Properties predicted by machine learning for possibly hypothetical materials.

Formula & Functional & γ$_{int}$ [J/m²] \\
\hline
PtAl$_{2}$/BAs(001) metal-semiconductor junction & ML-r2SCAN & 1.04 \\
PdSn/β-Ga$_{2}$O$_{3}$(001) metal-semiconductor junction & ML-r2SCAN & 1.53 \\
RhSb/H-terminated diamond(111) metal-semiconductor junction & ML-r2SCAN & -0.09 \\
CaGe/Ga$_{2}$AsP(110) metal-semiconductor junction & ML-r2SCAN & -0.14 \\
ScCu on AlAs(110) & ML-r2SCAN & -0.46 \\
Na/GaN(0001) metal-semiconductor junction & ML-r2SCAN & 1.35 \\
LaGe/ZnTe(001) metal-semiconductor junction & ML-r2SCAN & -0.70 \\
ZrOs$_{2}$/InP(110) metal-semiconductor junction & ML-r2SCAN & 0.34 \\
CaGe$_{2}$/F-terminated diamond(111) metal-semiconductor junction & ML-r2SCAN & -6.03 \\
CuAl$_{2}$/Si(001) metal-semiconductor junction, with interfacial Sn & ML-r2SCAN & 1.06 \\
PdCu$_{3}$/F-terminated diamond(110) metal-semiconductor junction & ML-r2SCAN & -3.37 \\
Nb3Au2 on H-terminated diamond(110) & ML-r2SCAN & 0.74 \\
Ti$_{2}$N/Ga$_{2}$AsP(001) metal-semiconductor junction & ML-r2SCAN & 0.78 \\
LaRu2 on ZnTe(001) & ML-r2SCAN & -1.14 \\
ErPt$_{2}$/ZnO(000$\bar{1}$) metal-semiconductor junction & ML-r2SCAN & -1.92 \\
LaSn$_{3}$/GaN(0001) metal-semiconductor junction & ML-r2SCAN & 0.84 \\
TiC/ZnO(0001) metal-semiconductor junction & ML-r2SCAN & -3.75 \\
PdGa/GaP(001) metal-semiconductor junction & ML-r2SCAN & 1.14 \\
ScIr$_{2}$/InGaP$_{2}$(110) metal-semiconductor junction & ML-r2SCAN & 0.12 \\
ZrB$_{12}$/Cd$_{2}$SeTe(110) metal-semiconductor junction & ML-r2SCAN & 1.65 \\
HfRu/Ge(001) metal-semiconductor junction & ML-r2SCAN & 1.13 \\
HfB$_{2}$/O-terminated diamond(001) metal-semiconductor junction & ML-r2SCAN & -3.61 \\
ZrNi$_{2}$Si$_{2}$/ZnTe(001) metal-semiconductor junction & ML-r2SCAN & 1.11 \\
Ti$_{2}$Ga$_{3}$/GaN(000$\bar{1}$) metal-semiconductor junction & ML-r2SCAN & 0.62 \\
Sc3RuC4 on 6H-SiC(000-1) & ML-r2SCAN & 1.51 \\
GdSi on AlGaAs2(110) & ML-r2SCAN & -0.36 \\
TaIr/InP(110) metal-semiconductor junction & ML-r2SCAN & 0.96 \\
HfGa$_{3}$/AlGaAs$_{2}$(110) metal-semiconductor junction & ML-r2SCAN & 1.01 \\
Ir on AlGaSb2(001) & ML-r2SCAN & 0.07 \\
Zr3Au on α-Ga2O3(0001) & ML-r2SCAN & -4.53 \\
ScNiGa2 on H-terminated diamond(110) & ML-r2SCAN & 0.49 \\
NiSb/CdZnTe$_{2}$(001) metal-semiconductor junction & ML-r2SCAN & 0.82 \\